# Machine-learning estimates for possibly hypothetical materials (not first-principles results)

Calculations on the Zr₃Pt₄Sb₄ (0 1 0) surface (No. 7) (from the bulk band edges) with ML-DFT-HSE06 yield a VBM depth below vacuum of 4.7 eV.
Calculations on the RaYAgTe₃ (0 1 1) surface (No. 63) (from the bulk band edges) with ML-r²SCAN+rVV10 yield a VBM depth below vacuum of 5.1 eV.
Calculations on the Ti₂N₂S (011̄1) surface (No. 164) (from the bulk band edges) with ML-DFT-r2SCAN yield a VBM depth below vacuum of 5.4 eV.
With ML-DFT-r2SCAN, we obtain for the (001) surface of TiSn3O8 (C2/m) (from the bulk band edges) a VBM depth below vacuum of 7.6 eV.
With ML-DFT-HSE06, we obtain for the (11-20) surface of Sr4TiO6 (R-3c) (from the bulk band edges) a VBM depth below vacuum of 4.5 eV.
With ML-DFT-HSE06, we obtain for the Dy₂OSeF₂ (112̄0) surface (No. 176) (from the bulk band edges) (remark: 4f levels left out) a VBM depth below vacuum of 5.6 eV.
Calculations on the (101) surface of Cd2SiGeAsP3 (Cc) (from the bulk band edges) with ML-DFT-HSE06 yield a VBM depth below vacuum of 5.5 eV.
With ML-r²SCAN+U, we obtain for the NiGeO₃ (0001) surface (No. 148) (from the bulk band edges) a VBM depth below vacuum of 5.8 eV.